ML-r2SCAN meta-GGA predicts that Mo1 Nb2 Si6 (C222) has an elastic stiffness constant C$_{66}$ of 155.4 GPa.
ML-r2SCAN meta-GGA gives Bi1 Mg14 Sn1 (P-6m2) an interband contribution to ε$_{2}$ at 1.5 eV of 37.8.